Task: estimate the ML-r²SCAN result for strontium platinum indium silicide (SrPt₂InSi) (P4/nmm).
Answer: plasma frequency 4.85 eV

Q: What does ML-r²SCAN give for yttrium gallium germanide (Y₅Ga₂Ge) (I4/mcm)?
A: The plasma frequency is 1.81 eV.

Q: What does ML-r²SCAN give for Ba4ZnSn3O12 (Im-3m)?
A: The plasma frequency is 1.65 eV.

Q: What does ML-r²SCAN give for NbFeRhCu intermetallic (I4̄m2)?
A: The plasma frequency is 3.68 eV.

Q: What does ML-r²SCAN give for SrCu5Al7 (Imm2)?
A: The plasma frequency is 4.82 eV.

Task: estimate the ML-r²SCAN result for CaYGa2Ni5Pd2Pt3 (P63/mcm).
Answer: plasma frequency 3.27 eV

Task: estimate the ML-r²SCAN result for holmium cobalt germanide (Ho₃Co₂Ge₄) (C2/m).
Answer: plasma frequency 2.19 eV

Task: estimate the ML-r²SCAN result for La₆Co₂Ir₁₇Au₂ intermetallic (R3m).
Answer: plasma frequency 2.08 eV

Q: What does ML-r²SCAN give for Ti2FeRu3Rh2B2 (P2/m)?
A: The plasma frequency is 2.56 eV.

Q: What does ML-r²SCAN give for La4Ag3Li2 (P-3m1)?
A: The plasma frequency is 2.75 eV.

Task: estimate the ML-r²SCAN result for Ba₂ZrLi intermetallic (Fm3̄m).
Answer: plasma frequency 2.46 eV

Q: What does ML-r²SCAN give for La₃In₇ intermetallic (Cmmm)?
A: The plasma frequency is 3.41 eV.

Task: estimate the ML-r²SCAN result for TiAgFe intermetallic (Pnma).
Answer: plasma frequency 3.05 eV

Q: What does ML-r²SCAN give for Pu5Ti8Pd4Au3 (Cmme)?
A: The plasma frequency is 1.69 eV.

Q: What does ML-r²SCAN give for AgAu₄Ga intermetallic (Imma)?
A: The plasma frequency is 6.80 eV.

Q: What does ML-r²SCAN give for VRhMg2 (Imma)?
A: The plasma frequency is 3.18 eV.

Q: What does ML-r²SCAN give for yttrium nickel arsenide (YNi₂As₂) (I4/mmm)?
A: The plasma frequency is 4.28 eV.

Q: What does an ML model of the bands' velocities (r2SCAN, with PBEsol's spin-orbit correction) give for Th2Al2SiGeAu4 (P4/nmm)?
A: The plasma energy in r2SCAN is 3.57 eV.

Task: estimate the ML-r²SCAN result for Sr₅Ni₂Sn intermetallic (I4/mcm).
Answer: plasma frequency 1.84 eV

Task: estimate the ML-r²SCAN result for CaAuAgZn intermetallic (R3m).
Answer: plasma frequency 6.41 eV

Q: What does ML-r²SCAN give for Mn8Ru6Si4Bi5 (Cmmm)?
A: The plasma frequency is 2.24 eV.

Task: estimate the ML-r²SCAN result for LaMgZnIn₂ intermetallic (I4̄m2).
Answer: plasma frequency 4.03 eV

Task: estimate the ML-r²SCAN result for ScMg₃Al₄ intermetallic (I4/mmm).
Answer: plasma frequency 5.46 eV

Q: What does ML-r²SCAN give for SrFeAsO (Imm2)?
A: The plasma frequency is 1.26 eV.